Mgᵢ diffusion in Mg₄SeTe₃ (space group #215) (ion charge: 2, path: the easiest) was studied in ML-r2SCAN on a learned potential's paths, where its Em equals 0.8 eV.

Within ML-r2SCAN on a learned potential's paths, titanium vacancy diffusion in Ti₃Fe (space group #194) (path: the easiest) is found to have an Em of 0.6 eV.